A fitted model's guesses for possibly hypothetical materials:

ScGaGe (Cmcm); ML-r2SCAN; shear modulus 51 GPa
monoclinic SrMn2O(PO4)2 (C2), Sr vacancy (V_Sr) diffusion, ion charge: 2, path: the easiest; ML-r²SCAN+U on a learned potential's paths; migration barrier 2.5 eV
monoclinic Zr2Cu2Zn (C2/m); ML-PBEsol with spin–orbit coupling; resistivity at 300 K 75 μΩ cm
monolayer BiOBr on Y(0001); ML-r²SCAN+rVV10; unrelaxed work of separation 1.7 J/m²
β-Al1.25In0.5Ga0.25O3/β-Al0.75Ga1.25O3 on β-Al0.5Ga1.5O3(001); an ML model of a dielectric-dependent hybrid with spin–orbit coupling (remark: this method failed a lab check); electron barrier from the first layer into the second 0.2 eV
cubic Au2TiAl (Fm-3m); ML-r2SCAN; bulk modulus 156 GPa
tetragonal ordered Hf3SiRu2Se1.5S1.5 (P4mm); ML-HSE06; predicted band gap 0.0 eV
monoclinic K2TiTl2Cu2S6 (C2/m); ML-r2SCAN; energy of formation -0.9 eV per atom
Ta4FeCuAgPd6 (P2/m); ML-r2SCAN; shear modulus 69 GPa
cubic ordered Cd0.875Mg0.125Te (F-43m), Mg antisite on the Cd site, in the growth that favours it most; ML-r²SCAN+rVV10 with HSE06 band edges (remark: further charges may be stable); formation energy with Fermi level in mid gap 0.0 eV
rhombohedral AuGaO3 (R3m), temperature: 300; ML-r2SCAN; mean lattice thermal conductivity with one isotope of each element at 300 K by the Boltzmann equation in r2SCAN 22 W/(m K)
amorphous MgO–SiO2–Nb2O5 (42.8 mol% MgO, 41.6 mol% SiO2, 15.6 mol% Nb2O5); ML-r2SCAN (remark: a learned potential made the glass); formation energy -2.9 eV/atom
triclinic ZnTiSb2O6 (P1); ML-PBEsol+U; static permittivity 26
Al(111) on NbN(001); ML-r²SCAN+rVV10 (remark: this method failed a lab check); work of separation 1.7 J/m²
K(110) on Li2CO3(001); ML-r²SCAN+rVV10 with HSE06 band edges; electron barrier 1.4 eV
K0.5Ag0.5NbO3–LaScO3 heterointerface, pseudomorphic on CaZrO3(001); an ML model of a dielectric-dependent hybrid with spin–orbit coupling (remark: this method failed a lab check); hole barrier from the first layer into the second 0.4 eV